Learned estimates of DFT results for materials that may not exist (not simulated directly):

When the (010) surface of V2W13 in P-1 is calculated with ML-DFT (r2SCAN), the surface energy per unit area is 3.47 J/m2.
When the (110) surface of Mn2C in Pnnm is calculated with ML-DFT (r2SCAN), the surface energy per unit area is 1.88 J/m2.
We ran ML-DFT (r2SCAN) on the BaHg5 (010) surface in Cmmm and found that its surface energy per unit area is 0.33 J/m2.
We ran ML-r2SCAN+rVV10 on the CsAgMoS4 (110) surface in I-4 and found that its surface energy per unit area is 0.26 J/m2.
When the (10-10) surface of Ni2P in P-62m is calculated with ML-DFT (r2SCAN), the surface energy per unit area is 1.18 J/m2.
We ran ML-DFT (r2SCAN) on the Er2Zn3 (101) surface in P4/nmm and found that its surface energy per unit area is 1.36 J/m2.
We ran ML-r2SCAN+rVV10 on the ordered BiSb1.5P1.5 (111) surface in P4/mmm and found that its surface energy per unit area is 0.37 J/m2.
We ran ML-r2SCAN+rVV10 on the Sc2OS (10-13) surface in P6_3/mmc and found that its surface energy per unit area is 1.37 J/m2.